Surrogate-model predictions

At the ML-r2SCAN+rVV10 level, SrPd₂ (111) (Fd3̄m)/RbLuSe₂ (101̄4) (R3̄m) (remark: this method failed a lab check: work of separation) shows a work of separation of 0.9 J/m².
According to ML-r2SCAN+rVV10, Pm-3m TbZn(100) on R-3m BaGeF6(10-10) (remark: this method failed a lab check: work of separation) has a work of separation of 2.5 J/m².
According to ML-r2SCAN+rVV10, Zr (101̄1) (P6₃/mmc)/Ca₂SiO₄ (010) (Pnma) (remark: this method failed a lab check: work of separation) has a work of separation of 1.5 J/m².
At the ML-r2SCAN+rVV10 level, Ti₃Al (0001) (P6₃/mmc)/MoO₂ (010) (P2₁/c) shows a work of separation of 4.3 J/m².
According to ML-r2SCAN+rVV10, Pnma Co2Si(100) on Fm-3m BaS(100) (remark: this method failed a lab check: work of separation) has a work of separation of 1.6 J/m².
At the ML-r2SCAN+rVV10 level, MoTe₂ (001) (P2₁/m)/LiO (0001) (P6₃/mmc) (remark: this method failed a lab check: work of separation) shows a work of separation of 0.5 J/m².
At the ML-r2SCAN+rVV10 level, P63/mmc GaS(0001) on R-3m RbSmS2(0001) shows a work of separation of 0.2 J/m².
According to ML-r2SCAN+rVV10, YPt₃ (110) (Pm3̄m)/MgAl₂O₄ (110) (Fd3̄m) (remark: this method failed a lab check: work of separation) has a work of separation of 1.8 J/m².
According to ML-r2SCAN+rVV10, P63/mmc Hf(10-10) on I41/amd ScVO4(110) (remark: this method failed a lab check: work of separation) has a work of separation of 3.9 J/m².
According to ML-r2SCAN+rVV10, W (100) (Pm3̄n)/Mo₅Ge₃ (110) (I4/mcm) has a work of separation of 5 J/m².
At the ML-r2SCAN+rVV10 level, LuRh₂ (100) (Fd3̄m)/TiCoSb (100) (F4̄3m) (remark: this method failed a lab check: work of separation) shows a work of separation of 3.1 J/m².
According to ML-r2SCAN+rVV10, Ag₂F (011̄1) (P3̄m1)/Nb₂O₅ (001) (C2/c) (remark: this method failed a lab check: work of separation) has a work of separation of 1.3 J/m².
According to ML-r2SCAN+rVV10, Bi₂GeTe₄ (0001) (R3̄m)/AlP (110) (F4̄3m) has a work of separation of 0.3 J/m².
According to ML-r2SCAN+rVV10, the rhombohedral trifluoride-type AlF₃ (112̄0)–Ca (111) interface (remark: this method failed a lab check: a work of adhesion's change between two substrates) has a work of separation of 0.9 J/m².
At the ML-r2SCAN+rVV10 level, the Sr-ended cubic perovskite-type SrMoO₃ (001)–Mg (0001) interface (remark: this method has passed no lab check, and failed one on pairs that react) shows a work of separation of 0.9 J/m².
According to ML-r2SCAN+rVV10, BaAg₅ (101̄0) (P6/mmm)/ZnF₂ (101) (P4₂/mnm) (remark: this method failed a lab check: work of separation) has a work of separation of 1.3 J/m².
According to ML-r2SCAN+rVV10, Pm-3m ScPd3(110) on P4/mbm V3B2(201) has a work of separation of 4.1 J/m².
At the ML-r2SCAN+rVV10 level, Pt₂Ge (112̄1) (P6̄2m)/Na₂PtO₂ (001) (Immm) (remark: this method failed a lab check: work of separation) shows a work of separation of 0.9 J/m².
According to ML-r2SCAN+rVV10, Nb₃S₄ (101̄0) (P6₃/m)/W₅Si₃ (100) (I4/mcm) has a work of separation of 2.1 J/m².
At the ML-r2SCAN+rVV10 level, NbB₂ (0001) (P6/mmm)/CuNbO₃ (021) (C2/m) (remark: this method failed a lab check: work of separation) shows a work of separation of 3 J/m².
According to ML-r2SCAN+rVV10, Fm-3m YSe(100) on Fm-3m HgF2(110) (remark: this method failed a lab check: work of separation) has a work of separation of 4.8 J/m².
According to ML-r2SCAN+rVV10, NbB (001) (Cmcm)/Pd₃S (110) (Cmcm) has a work of separation of 4.1 J/m².
According to ML-r2SCAN+rVV10, Mo (100) (Im3̄m)/SrMg₂As₂ (0001) (P3̄m1) (remark: this method failed a lab check: work of separation) has a work of separation of 2.3 J/m².
According to ML-r2SCAN+rVV10, Fddd TiGe2(010) on I4/mcm V5Si3(110) has a work of separation of 3.5 J/m².
According to ML-r2SCAN+rVV10, P63/mmc Re(10-10) on I4/mmm TiAl3(101) has a work of separation of 4.5 J/m².
According to ML-r2SCAN+rVV10, Mo₅Ge₃ (110) (I4/mcm)/Pd (110) (Fm3̄m) has a work of separation of 4.1 J/m².
According to ML-r2SCAN+rVV10, Fm-3m HoTe(100) on I-42d AgInS2(101) (remark: this method failed a lab check: work of separation) has a work of separation of 1.1 J/m².
At the ML-r2SCAN+rVV10 level, MoO₂ (101) (P4₂/mnm)/CaMgC₂O₆ (101̄1) (R3̄) (remark: this method failed a lab check: work of separation) shows a work of separation of 1.1 J/m².
At the ML-r2SCAN+rVV10 level, YGe₃ (010) (Cmcm)/K (100) (Im3̄m) shows a work of separation of 1.3 J/m².
At the ML-r2SCAN+rVV10 level, the ruthenium diboride-type OsB₂ (110)–Fe (110) interface (remark: this method has passed no lab check, and failed one on pairs that react) shows a work of separation of 4.5 J/m².
At the ML-r2SCAN+rVV10 level, SrSn (111) (Cmcm)/PrHg (110) (Pm3̄m) shows a work of separation of 1.4 J/m².
According to ML-r2SCAN+rVV10, Pm-3m BaSnO3(100) on F-43m CdSe(110) has a work of separation of 1 J/m².